CuSe2 deposited on ZnSe(110)
functional: ML-r2SCAN with HSE06 band edges
remark: this method failed a lab check
electron barrier: 1.51 eV

AgNb2Se4S2 [C2/m], (001) surface
functional: ML-RPBE
adsorption energy of S by RPBE: 0.66 eV